# A fitted model's guesses for materials that may not exist

ML-r2SCAN+rVV10 gives CeScNb4Se6S6 (R-3m, rhombohedral) a ΔHf of -1.3 eV atom⁻¹.
ML-r2SCAN meta-GGA gives CaYAlGaCu2 (P-3m1, trigonal) a ΔHf of -0.4 eV atom⁻¹.
ML-r2SCAN meta-GGA gives LaIr2 on InGaAs2(001) a γ_int of 0.1 J m⁻².
ML-r2SCAN+rVV10 gives BaTaN (P4/nmm, tetragonal) a bare plasma frequency ωpl of 3.0 eV.
ML-r2SCAN meta-GGA predicts that HAsO3 (C2/m) has an ε_inf of 3.1.
ML-r2SCAN+rVV10 with HSE06 band edges predicts that an I4/mmm ZrAl3(001) contact to Pnma YCuS2(001) (remark: this method failed a lab check) has an n-type barrier height of 0.7 eV.
ML-r2SCAN+U predicts that CaCdFeTaO6 (R3, rhombohedral) has a hole effective mass mh* of 4 m_0.
ML-r2SCAN meta-GGA gives glassy Al-H (39 at.% H, balance Al, 2.260 g/cc) (remark: a learned potential made the glass) a DC dielectric constant of 14.